Estimates, from a fitted model

Table. ML-estimated Debye temperature [K].
Er0.91Pt0.5Se1.5 = 206
CaMn5 = 354
Zn0.93Co0.07O = 421
cubic YbAu2Si (Fm-3m) = 171
La2Nb2Fe3N6O26 = 358
Mg2In = 230
Nd2Sn5Ir3 = 233
Pr3Co1.56Mg0.75Ga6.25 = 300
H3SN3Cl5 = 188
ScCr2P2C = 548
Fe0.55Ni0.45 = 400
Ta0.97W0.03Se2 = 200
ErCrP = 354
ZrTaTiCo = 276
O7SiTb3 = 426
SrAl9Ni2 = 436